Estimates, from a fitted model

# ML-estimated static dielectric constant; ML-estimated shear modulus [GPa]
NaO6SbW = 17.2 58
BaTaO2As (space group I4/mcm) = 45.9 65
Ba2Ho2S3Se2 = 14.1 28.8
Li0.9Na0.1ZnTaO4 = 15.4 55
B2CaS8Si2 = 8.8 22.9
BaO9Pd3Sn = 10.9 37.5
F (elemental fluorine) = 2.82 3.52
CdF6K2Ni = 7.1 31.0
CaCu3Sn4O12 = 18.1 92
Al2GeO7Sr2 = 8.9 47.5
Sr2ScNbCe0.018S0.6036O5.4324 = 40.3 69
Ho2N4W = 16.7 59
CuLa2S10Ti3 = 31.9 32.1
SmBrS (space group R-3m) = 11.7 16.1
CuH2MoO5 = 8.3 24.2
Ba1.92Nd0.04Yb0.0016Ce0.0384MgGe2O7 (space group P-421m) = 8.6 36.9